Surrogate-model predictions

ML-r2SCAN+rVV10 predicts that Pm-3m ZrRh3(111) on Pm-3m HoRh(110) has a work of separation (WoS) of 3.58 J m-2. ML-r2SCAN+rVV10 predicts that I-4 ZnGa2S4(100) on R-3m CdCN2(01-12) has a work of separation (WoS) of 0.35 J m-2. ML-r2SCAN+rVV10 gives bcc Cr(100)/rock-salt NdTe(100) a work of separation (WoS) of 1.5 J m-2. ML-r2SCAN+rVV10 predicts that I4/mcm Cr5B3(101) on Fm-3m K2Te(110) (remark: this method failed a lab check: work of separation) has a work of separation (WoS) of 1.22 J m-2. ML-r2SCAN+rVV10 gives Pnma NiSi(011) on P-6m2 LiPd(10-11) a work of separation (WoS) of 2.67 J m-2. ML-r2SCAN+rVV10 gives tetragonal MoSi2(001)/trigonal MgCl2(0001) (remark: this method failed a lab check: work of separation) a work of separation (WoS) of 0.3 J m-2. ML-r2SCAN+rVV10 predicts that cubic CoSi(110)/rhombohedral Bi(01-12) has a work of separation (WoS) of 1.23 J m-2. ML-r2SCAN+rVV10 gives C15 MgCu2(100)/orthorhombic K2S3(100) (remark: this method failed a lab check: work of separation) a work of separation (WoS) of 1.6 J m-2.